Properties predicted by machine learning (not first-principles results)

Bi5 Ga1 Lu8 O21 (Amm2), (120) face, from the bulk band edges by ML-HSE => ionization energy 6.06 eV
Ag1 Nb1 O3 (P4/mbm), (101) face, from the bulk band edges by ML-r²SCAN => ionization energy 6.34 eV
Ba4Sr2Zn6Se3O11 (I-42d), (102) surface, from the bulk band edges by ML-HSE => ionization energy 4.57 eV
Mg2 O7 P2 (C2/c), (001) face, from the bulk band edges by ML-HSE => ionization energy 9.36 eV
Cr3 In1 Mg2 S8 (R-3m), (01-15) face, from the bulk band edges by ML-HSE => ionization energy 6.79 eV
O6 Sm1 Sr2 Ta1 (Fm-3m), (111) face, from the bulk band edges by ML-r²SCAN (remark: 4f levels left out) => ionization energy 3.19 eV
MgSnS2 (Pnma), (001) surface, from the bulk band edges by ML-r²SCAN => ionization energy 5.59 eV
As3 Ba1 In1 La2 S1 (Cmcm), (110) face, from the bulk band edges by ML-r2SCAN+rVV10 => ionization energy 4.32 eV